Values estimated by a neural network for materials that may not exist:

When VCoSi/c-BN(110) is calculated with ML-r2SCAN with HSE06 band edges (remark: this method failed a lab check), the n-type SBH is 3.0 eV.
When ZrNi/ZnTe(001) is calculated with ML-r2SCAN with HSE06 band edges (remark: this method failed a lab check), the n-type SBH is 1.1 eV.
We ran ML-r2SCAN with HSE06 band edges on Ti2AlN on AlN(10-10) (remark: this method failed a lab check) and found that its n-type SBH is 2.7 eV.
We ran ML-r2SCAN with HSE06 band edges on VNi2Ga/InAlP2(001) (remark: this method failed a lab check) and found that its n-type SBH is 1.0 eV.
We ran ML-r2SCAN with HSE06 band edges on ScB2/O-terminated diamond(100) (remark: this method failed a lab check) and found that its n-type SBH is 3.6 eV.
We ran ML-r2SCAN with HSE06 band edges on TiFe on GaP(001) (remark: this method failed a lab check) and found that its n-type SBH is 1.0 eV.
We ran ML-r2SCAN with HSE06 band edges on LaRh3 on 3C-SiC(110) (remark: this method failed a lab check) and found that its n-type SBH is 0.7 eV.
We ran ML-r2SCAN with HSE06 band edges on RhSn/AlGaAs2(001) (remark: this method failed a lab check) and found that its n-type SBH is 1.0 eV.
When Ni4B3 on ZnTe(001) is calculated with ML-r2SCAN with HSE06 band edges (remark: this method failed a lab check), the n-type SBH is 1.2 eV.
When Ni2Si/F-terminated diamond(100) is calculated with ML-r2SCAN with HSE06 band edges (remark: this method failed a lab check), the n-type SBH is 1.7 eV.
When HfGa3/β-Ga2O3(010) is calculated with ML-r2SCAN with HSE06 band edges (remark: this method failed a lab check), the n-type SBH is 0.2 eV.
We ran ML-r2SCAN with HSE06 band edges on YPt3 on AlN(0001) (remark: this method failed a lab check) and found that its n-type SBH is 3.0 eV.
When NiAs2 on Ge(111) is calculated with ML-r2SCAN with HSE06 band edges (remark: this method failed a lab check), the n-type SBH is 0.6 eV.
We ran ML-r2SCAN with HSE06 band edges on NbCrN on diamond(111) (remark: this method failed a lab check) and found that its n-type SBH is 4.2 eV.
When ZrN/AlGaSb2(001) is calculated with ML-r2SCAN with HSE06 band edges (remark: this method failed a lab check), the n-type SBH is 0.6 eV.
We ran ML-r2SCAN with HSE06 band edges on LaIr5/3C-SiC(100) (remark: this method failed a lab check) and found that its n-type SBH is 0.5 eV.
When PtGe2/AlAs(001) is calculated with ML-r2SCAN with HSE06 band edges (remark: this method failed a lab check), the n-type SBH is 1.0 eV.
We ran ML-r2SCAN with HSE06 band edges on V2Ga5/AlGaN2(10-10) (remark: this method failed a lab check) and found that its n-type SBH is 1.7 eV.
We ran ML-r2SCAN with HSE06 band edges on La5Si3/ZnO(000-1) (remark: this method failed a lab check) and found that its n-type SBH is -0.1 eV.
We ran ML-r2SCAN with HSE06 band edges on NiSb2/Ge(111) (remark: this method failed a lab check) and found that its n-type SBH is 0.7 eV.
We ran ML-r2SCAN with HSE06 band edges on Nb3Ga2/BeTe(001) (remark: this method failed a lab check) and found that its n-type SBH is 2.0 eV.
When Sc5Si3/Si(100), with interfacial Ge is calculated with ML-r2SCAN with HSE06 band edges (remark: this method failed a lab check), the n-type SBH is 0.2 eV.
When Rh2Ge/H-terminated diamond(111) is calculated with ML-r2SCAN with HSE06 band edges (remark: this method failed a lab check), the n-type SBH is 4.8 eV.
We ran ML-r2SCAN with HSE06 band edges on RhGe/6H-SiC(000-1) (remark: this method failed a lab check) and found that its n-type SBH is 1.1 eV.